Surrogate-model predictions for real and hypothetical materials (not calculations).

formula & space group & method & remark & result \\
\hline
Au2Cu3Al3TiZr & No. 2 & ML-r²SCAN & without LO-TO splitting & highest optical phonon frequency at Γ 333 cm-1 \\
Ba3K2F8 & No. 164 & ML-r2SCAN+rVV10 & - & predicted band gap E_g 6.7 eV \\
Si0.78Y0.22O1.752N0.092 glass & - & ML-HSE06 & a learned potential made the glass & predicted E_g (with band tails) 5.3 eV \\
Pb2V2KIO11 & No. 14 & ML-r²SCAN & - & direction-averaged coefficient of linear thermal expansion (CLTE) at room temperature 14 ppm/°C \\
amorphous Si56Al29Y15 oxynitride with 14% N & - & ML-r2SCAN+rVV10 & a learned potential made the glass & E_form -2.9 eV/atom \\
MnHfCl6 & C2/m & ML-r2SCAN+U+rVV10 & - & CBM effective mass 2.0 m_0 \\
PdBi2–WSSe monolayer (S side down) interface & - & ML-r2SCAN+rVV10 & - & work per unit area to rigidly separate the interface 0.3 J m-2 \\
GaSb/GaP on GaAs(001) & - & ML-HSE06 + SOC & this method failed a lab check & conduction-band offset (second layer minus the first layer) -0.1 eV \\